None of the values below was calculated or measured; each is a machine-learned estimate of what the named method would yield. Some random noise has been added.

Property: work of separation (relaxed, with the impurity staying on whichever surface gives the lower energy); system: Ba(110) in contact with rock salt-type TiC(110) across an interface containing 1.9 Cl atoms per square nanometre (remark: not checked against measurements); ML-r2SCAN value: 2.00 J/m².
The energy of segregation (dopant at the optimal interface site minus dopant in the semiconductor) that ML-r2SCAN assigns to the Ge-on-Si substitution sitting between the NiGe (MnP type) film and the Si(001) surface (remark: an idealized interface) is 0.28 eV.
Based on ML-HSE06, the pairwise binding energy for the Zn-on-Si substitution as a nearest neighbour of one N atom in place of a host Si atom in silicon (remark: all defects neutral) is estimated at 2.09 eV.
The short answer is that the ML-r2SCAN bulk-to-interface segregation energy for a single Pd interstitial at the amorphous Lu0.8Ti0.2O1.6/Si(001) interface (remark: an idealized interface; a learned potential made the glass) is -0.36 eV.
For a complex of one H atom in place of a host Si atom and the Mo_Si substitutional defect at nearest-neighbour separation in Si (Fd-3m), the ML-HSE06 pair binding energy (energy of the isolated neutral defects minus that of the neutral pair) is about 2.05 eV.
With ML-HSE06, the pairwise binding energy for the Mo interstitial immediately neighbouring the F-on-As substitution in In0.5Ga0.5As, with In and Ga in alternate (001) planes (the real alloy is mostly random) (remark: all defects neutral) is 2.2 eV.
Question: For an overlayer of Ni(111) on rock salt-type VN(110) with 8.4 atoms of F per square nanometre at the buried interface (remark: this method has passed no lab check, and failed one on pairs that react), what is the work of separation in ML-r2SCAN+rVV10? Answer: 0.4 J/m2.
Next is a film of Ag(001) on Fe2P-type Pd2Si(11-21) with 0.30 ML of C at the interface (remark: this method has passed no lab check, and failed one on pairs that react), where ML-r2SCAN+rVV10 puts the separation energy per unit area (after relaxation, impurity kept on the side that minimizes the energy) at 2.13 J/m².
Entry for interstitial Al at the boundary between Si(110) and a film of NbGe2 (remark: an idealized interface): ML-r2SCAN dopant segregation energy (positive if the dopant prefers the semiconductor interior to every interface site) = -2.81 eV.
Property: relaxed separation work (lower of the values for leaving the impurity on the film or on the substrate); system: Hf(0001) on CoSi(001) (FeSi structure) with B at a coverage of 0.83 ML between them (remark: not checked against measurements); ML-r2SCAN value: about 3.7 J/m².
Modelling the Zn(0001)/rutile-type SiO2(100) interface after the addition of a sheet density of 7.2e14 H atoms per cm² (remark: this method failed a lab check: a work of adhesion's change between two substrates) with ML-r2SCAN+rVV10, one finds that the relaxed film-substrate work of separation is about 0.4 J/m².
Based on ML-r2SCAN, the separation energy per unit area (after relaxation, impurity kept on the side that minimizes the energy) for an overlayer of La(111) on VB(101) (CrB structure) with C at a dose of 5.9e14 cm^-2 at the buried interface (remark: not checked against measurements) is estimated at about 2.63 J/m2.
The trapping energy (energy released when the neutral cluster binds one more neutral interstitial) that ML-HSE06 assigns to a single Cu interstitial trapped by the vacancy-dopant cluster C2V in silicon is 3.6 eV.
The binding energy (separated minus paired, all defects neutral) obtained with ML-HSE06 for a complex of a single Sr atom replacing Ge and interstitial F at nearest-neighbour separation in quartz-type GeO2 is 2.1 eV.
In ML-r2SCAN+rVV10, the film-substrate work of separation (including relaxation, with the impurity remaining on the surface where it is more stable) associated with the Li(110)/Nb-ended NbB2(0001) (aluminium diboride structure) boundary decorated with 8.4 atoms of H per square nanometre (remark: this method has passed no lab check, and failed one on pairs that react) is 2.0 J/m2.
We report the ML-r2SCAN segregation energy for a substitutional In atom located at the Ge(110)/Ti boundary (remark: an idealized interface) as about -1.1 eV.
For Zr2Rh on Ge(111) with O at an interstitial site at the interface (remark: an idealized interface), ML-r2SCAN gives the dopant segregation energy (positive if the dopant prefers the semiconductor interior to every interface site) as about -2.5 eV.
System: the nearest-neighbour configuration of one C atom in place of a host Ti atom and substitutional C on the O site in rutile TiO2; functional: ML-HSE06; binding energy (energy released when two neutral defects form a neutral pair): 2.5 eV.
